Predictions of a model fitted to DFT for possibly hypothetical materials (not first-principles results).

ML-r2SCAN run on Y2TiTeB4 [P-6m2] finished: bulk resistivity at room temperature = 28.3 μΩ·cm
ML-r2SCAN run on La2Y3Si2Pd2Ru2 [Pca21, No. 29] finished: bulk resistivity at room temperature = 131 μΩ·cm
ML-PBEsol run on Ga4FePd3 [P-3m1] finished: bulk resistivity at room temperature = 21.5 μΩ·cm
ML-PBEsol + spin-orbit coupling run on Ir5TlAs [P4/mmm, No. 123] finished: bulk resistivity at room temperature = 39.5 μΩ·cm
ML-PBEsol run on ZrTa4Ru5 [P4/mmm, No. 123] finished: bulk resistivity at room temperature = 44.7 μΩ·cm
ML-PBEsol run on RbLa18TaIn3Sb5 [P4/mmm, No. 123] finished: bulk resistivity at room temperature = 113 μΩ·cm
ML-r2SCAN run on Li5Zn [P-62m, No. 189] finished: bulk resistivity at room temperature = 14.0 μΩ·cm
ML-r2SCAN run on GeNb3S6 [P63/mcm, No. 193] finished: bulk resistivity at room temperature = 85 μΩ·cm
ML-r2SCAN run on CdGaCo3GeRh2 [P4/mmm] finished: bulk resistivity at room temperature = 12.8 μΩ·cm
ML-r2SCAN run on MgZr8RhO10 [Pmn21, No. 31] finished: bulk resistivity at room temperature = 82 μΩ·cm
ML-PBEsol run on Ni2Be3P [R-3m, No. 166] finished: bulk resistivity at room temperature = 15.5 μΩ·cm
ML-PBEsol + spin-orbit coupling run on Ca3LaPt2 [P-1, No. 2] finished: bulk resistivity at room temperature = 70 μΩ·cm
ML-PBEsol + spin-orbit coupling run on Ni3P2Ru3 [F-43m, No. 216] finished: bulk resistivity at room temperature = 38.8 μΩ·cm
ML-PBEsol + spin-orbit coupling run on BaNiGa [P213] finished: bulk resistivity at room temperature = 73 μΩ·cm
ML-PBEsol + spin-orbit coupling run on AuBa2 [Fm-3m, No. 225] finished: bulk resistivity at room temperature = 42.8 μΩ·cm
ML-r2SCAN run on MgIn6Si3N2 [P1, No. 1] finished: bulk resistivity at room temperature = 51 μΩ·cm
ML-r2SCAN run on Zr2BeP2 [R3m, No. 160] finished: bulk resistivity at room temperature = 22.1 μΩ·cm
ML-r2SCAN run on PaNiAg4 [F-43m, No. 216] finished: bulk resistivity at room temperature = 44.4 μΩ·cm
ML-r2SCAN run on ZrC [Pmmn, No. 59] finished: bulk resistivity at room temperature = 24.6 μΩ·cm
ML-r2SCAN run on CaNi4In6 [P-6m2, No. 187] finished: bulk resistivity at room temperature = 14.5 μΩ·cm
ML-PBEsol + spin-orbit coupling run on RuBi [P63/mmc, No. 194] finished: bulk resistivity at room temperature = 33.0 μΩ·cm
ML-r2SCAN run on SrPtSi3 [I4mm] finished: bulk resistivity at room temperature = 21.8 μΩ·cm
ML-PBEsol run on Y4Pd2Ga5 [Ama2, No. 40] finished: bulk resistivity at room temperature = 59 μΩ·cm
ML-PBEsol + spin-orbit coupling run on Ca3Ti2Ir2Pt2 [P4/mmm] finished: bulk resistivity at room temperature = 25.7 μΩ·cm